Machine-learning estimates, not calculations

[surrogate r2SCAN+rVV10] cubic TiIr3(111) on a trigonal Ge2As2Te5(0001) substrate (remark: this method failed a lab check: work of separation): work of separation W_sep = 1.95 J/m^2
[surrogate r2SCAN+rVV10] trigonal Ti6O(0001) on a cubic Pd13Te3(111) substrate: work of separation W_sep = 4.53 J/m^2
[surrogate r2SCAN+rVV10] cubic GaP(110) on an orthorhombic CoAsS(010) substrate: work of separation W_sep = 0.82 J/m^2
[surrogate r2SCAN+rVV10] Pnma LaLuO3(001) on Pm-3m BaSnO3(110): work of separation W_sep = 2.95 J/m^2
[surrogate r2SCAN+rVV10] Fm-3m Ni(110) on P-31m Li2ZrF6(10-10) (remark: this method failed a lab check: work of separation): work of separation W_sep = 0.52 J/m^2
[surrogate r2SCAN+rVV10] Pnma BiCuS2(001) on Immm CsO(010): work of separation W_sep = 0.53 J/m^2
[surrogate r2SCAN+rVV10] cubic Cu(111) on an orthorhombic Ca3GeO(110) substrate (remark: this method failed a lab check: work of separation): work of separation W_sep = 1.91 J/m^2
[surrogate r2SCAN+rVV10] rhombohedral SrUO4(01-12) on a tetragonal BaO2(001) substrate: work of separation W_sep = 0.49 J/m^2
[surrogate r2SCAN+rVV10] hexagonal PtSn(10-11) on a rhombohedral MgAl2Se4(0001) substrate (remark: this method failed a lab check: work of separation): work of separation W_sep = 0.58 J/m^2
[surrogate r2SCAN+rVV10] hexagonal Zr(0001) on a cubic HfMo2(100) substrate: work of separation W_sep = 4.36 J/m^2
[surrogate r2SCAN+rVV10] Y(0001) on HfSiO4(101) (zircon structure) (remark: this method failed a lab check: a work of adhesion's change between two substrates): work of separation W_sep = 1.98 J/m^2
[surrogate r2SCAN+rVV10] Cmcm ScSi(111) on Cmcm LaRh(010): work of separation W_sep = 1.8 J/m^2
[surrogate r2SCAN+rVV10] cubic Pt(100) on an orthorhombic FeAl3Si2(001) substrate: work of separation W_sep = 5.54 J/m^2
[surrogate r2SCAN+rVV10] TaN(10-10) (P-6m2) on a hexagonal C(0001) substrate: work of separation W_sep = 0.49 J/m^2
[surrogate r2SCAN+rVV10] cubic LaH2(110) on a cubic ScRh3(111) substrate: work of separation W_sep = 2.14 J/m^2
[surrogate r2SCAN+rVV10] cubic ScPt3(100) on an orthorhombic ScGe2(010) substrate: work of separation W_sep = 4.14 J/m^2
[surrogate r2SCAN+rVV10] I41/amd Mo2N(001) on P63/mmc LaSeF(10-10) (remark: this method failed a lab check: work of separation): work of separation W_sep = 0.85 J/m^2
[surrogate r2SCAN+rVV10] cubic BeS(110) on an orthorhombic Pb2OClF(010) substrate: work of separation W_sep = 0.37 J/m^2
[surrogate r2SCAN+rVV10] cubic Au(111) on a cubic Ag(100) substrate: work of separation W_sep = 2.27 J/m^2
[surrogate r2SCAN+rVV10] cubic Ir(111) on a tetragonal Zr3Te(100) substrate: work of separation W_sep = 4.14 J/m^2
[surrogate r2SCAN+rVV10] orthorhombic Ni2Ge(001) on a cubic YIr2(100) substrate: work of separation W_sep = 3.71 J/m^2
[surrogate r2SCAN+rVV10] cubic Pb(111) on a hexagonal ZrB2(0001) substrate: work of separation W_sep = 2.59 J/m^2
[surrogate r2SCAN+rVV10] Be(0001) on TaN-ended TaN(10−11) (tungsten carbide structure) (remark: this method has passed no lab check, and failed one on pairs that react): work of separation W_sep = 3.37 J/m^2
[surrogate r2SCAN+rVV10] Pnma Ni2Si(100) on Im-3m Ta(100): work of separation W_sep = 4.94 J/m^2
[surrogate r2SCAN+rVV10] P21/c LaTaO4(100) on I4/mcm TlInSe2(110): work of separation W_sep = 0.83 J/m^2
[surrogate r2SCAN+rVV10] P4/mmm MnPt(001) on Pbca PdS2(001) (remark: this method failed a lab check: work of separation): work of separation W_sep = 2.16 J/m^2
[surrogate r2SCAN+rVV10] cubic Th(110) on a cubic Ca3BiN(110) substrate (remark: this method failed a lab check: work of separation): work of separation W_sep = 1.11 J/m^2
[surrogate r2SCAN+rVV10] Pnnm OsP2(101) on Pnma SrSnO3(101): work of separation W_sep = 1.99 J/m^2
[surrogate r2SCAN+rVV10] cubic Ni(111) on an orthorhombic BiInO3(010) substrate (remark: this method failed a lab check: work of separation): work of separation W_sep = 1.82 J/m^2
[surrogate r2SCAN+rVV10] cubic NiMnSb(110) on a cubic VIr3(100) substrate: work of separation W_sep = 4.06 J/m^2
[surrogate r2SCAN+rVV10] Fm-3m Co2MnSn(111) on Fm-3m YH2(111): work of separation W_sep = 2.68 J/m^2
[surrogate r2SCAN+rVV10] Al3Sc(111) in contact with CuAl2-structured Ta2Si(101) (remark: this method has passed no lab check, and failed one on pairs that react): work of separation W_sep = 3.16 J/m^2